Approximate values from a learned model for known or invented materials.

Formula  Symmetry  System  Method  Remark  Result
BaSiAs2S6  P21/c, #14  (011) slab  ML-r²SCAN+rVV10  -  ionization energy 5.69 eV
CaLaCrVO6  Pc, #7  -  ML-r²SCAN+rVV10  -  hole mass 8.3 m_e
Zr3Ti4  P63/m, #176  -  ML-r2SCAN  -  formation energy 0.07 eV per atom
ScGe/N-terminated diamond(110) metal-semiconductor junction  -  -  ML-r2SCAN  -  interface energy 4.16 J/m²
La9GaTe9H2N4  C2/m, #12  -  ML-r²SCAN+rVV10  -  hole mass 1.24 m_e
ZrB2/Ge(110) metal-semiconductor junction  -  -  ML-r²SCAN with HSE06 band edges  this method failed a lab check  electron barrier 0.47 eV
SiO2  P21/c  N on O's site  ML-r²SCAN with HSE06 band edges  further charges may be stable  transition level above valence band (0/-1) 3.71 eV
Cu2Sb/α-Ga2O3(0001) metal-semiconductor junction  -  -  ML-r2SCAN  -  interface energy 1.19 J/m²
Fd-3m La2Hf2O7(110) on F-43m ZnTe(100)  -  -  ML-r²SCAN+rVV10 with HSE06 band edges  -  valence offset (film less substrate) -2.92 eV
HfNb3Cr2Ge4  Ibam  (101) surface  ML-r2SCAN  -  work function 4.13 eV
Hf2InN  R3m, #160  -  ML-r2SCAN  -  plasma frequency 4.16 eV
C12H20S2OGa  P21  -  ML-r²SCAN+rVV10  -  electron effective mass 7.3 electron masses